Estimated by a model fitted to DFT

Q: What does ML-estimated r2SCAN+rVV10 give for BaNb₄O₆ (001) [P4/mmm]/MnSb (101̄0) [P6₃/mmc]?
A: The work of separation is 0.71 J/m².

Task: estimate the ML-estimated r2SCAN+rVV10 result for SrCO₃ (001) [Pnma]/TiO₂ (101) [I4₁/amd].
Answer: work of separation 0.76 J/m²

Q: What does ML-estimated r2SCAN+rVV10 give for P6/mmm TiB2(0001) on Fddd TiGe2(010)?
A: The work of separation is 4.45 J/m².

Q: What does ML-estimated r2SCAN+rVV10 give for PbZrO₃ (001) [Pbam]/MgGeAs₂ (001) [I4̄2d]?
A: The work of separation is 1.04 J/m².

Task: estimate the ML-estimated r2SCAN+rVV10 result for Im-3m Cr(110) on Cmcm NbB(010).
Answer: work of separation 3.93 J/m²

Q: What does ML-estimated r2SCAN+rVV10 give for Sb(0001) on ScN(001) (rock salt structure) (remark: this method failed its lab check)?
A: The work of separation is 0.53 J/m².

Q: What does ML-estimated r2SCAN+rVV10 give for LiRhO₂ (101̄4) [R3̄m]/KSmS₂ (101̄4) [R3̄m]?
A: The work of separation is 1.05 J/m².

Task: estimate the ML-estimated r2SCAN+rVV10 result for Pm-3m SrMg(111) on Fm-3m Cu(111).
Answer: work of separation 2.14 J/m²

Task: estimate the ML-estimated r2SCAN+rVV10 result for Im-3m Ta(110) on Fm-3m LiI(100) (remark: this method failed a lab check: work of separation).
Answer: work of separation 0.66 J/m²

Task: estimate the ML-estimated r2SCAN+rVV10 result for BaCu₂Se₂ (101) [Pnma]/SrMg₂Bi₂ (0001) [P3̄m1].
Answer: work of separation 0.8 J/m²

Task: estimate the ML-estimated r2SCAN+rVV10 result for NiB (010) [Cmcm]/PdS (001) [P4₂/m] (remark: this method failed a lab check: work of separation).
Answer: work of separation 1.88 J/m²

Task: estimate the ML-estimated r2SCAN+rVV10 result for the rutile-type SnO₂ (101)/Be (0001) interface (remark: this method failed a lab check: a work of adhesion's change between two substrates).
Answer: work of separation 2.84 J/m²

Task: estimate the ML-estimated r2SCAN+rVV10 result for P63/mmc MnSb(10-10) on F-43m CdTe(110) (remark: this method failed a lab check: work of separation).
Answer: work of separation 0.51 J/m²

Task: estimate the ML-estimated r2SCAN+rVV10 result for V₃Si (110) [Pm3̄n]/Nb₃Te (110) [Pm3̄n].
Answer: work of separation 4.95 J/m²

Task: estimate the ML-estimated r2SCAN+rVV10 result for the B-ended aluminium diboride-type NbB₂ (0001)/TiAl (101) interface (remark: this method has passed no lab check, and failed one on pairs that react).
Answer: work of separation 4.46 J/m²

Q: What does ML-estimated r2SCAN+rVV10 give for the anti-CdI2-type Nb₂C (0001)/Co (0001) interface (remark: this method has passed no lab check, and failed one on pairs that react)?
A: The work of separation is 5.18 J/m².

Q: What does ML-estimated r2SCAN+rVV10 give for V₃B₄ (112) [Immm]/PdSi (101) [Pnma]?
A: The work of separation is 2.96 J/m².

Task: estimate the ML-estimated r2SCAN+rVV10 result for YSi₂ (101̄0) [P6/mmm]/Ta₃B₂ (100) [P4/mbm].
Answer: work of separation 3.43 J/m²

Q: What does ML-estimated r2SCAN+rVV10 give for RhSi (110) [P2₁3]/Ti (0001) [P6₃/mmc]?
A: The work of separation is 4.23 J/m².

Q: What does ML-estimated r2SCAN+rVV10 give for Pb (100) [Fm3̄m]/Zr₅Te₄ (100) [I4/m]?
A: The work of separation is 0.83 J/m².

Q: What does ML-estimated r2SCAN+rVV10 give for ScRh₃ (110) [Pm3̄m]/Sr₃V₂O₈ (011̄2) [R3̄m] (remark: this method failed a lab check: work of separation)?
A: The work of separation is 1.54 J/m².

Task: estimate the ML-estimated r2SCAN+rVV10 result for Ti₃AlC₂ (0001) [P6₃/mmc]/Na₃OCl (100) [Pm3̄m] (remark: this method failed a lab check: work of separation).
Answer: work of separation 2.68 J/m²

Q: What does ML-estimated r2SCAN+rVV10 give for the ζ-Fe2N-type W₂C (111)/Pb (111) interface (remark: this method has passed no lab check, and failed one on pairs that react)?
A: The work of separation is 2.03 J/m².

Task: estimate the ML-estimated r2SCAN+rVV10 result for Na (110) [Im3̄m]/VRh₃ (100) [Pm3̄m].
Answer: work of separation 1.53 J/m²